Output of a DFT surrogate for possibly hypothetical materials

| crystal | space group | method | remark | ω_max(Γ) [cm⁻¹] |
|---|---|---|---|---|
| orthorhombic In₂Ni₃Sn₂Ge | Pmm2, no. 25 | ML-r2SCAN | without LO-TO splitting | 246 |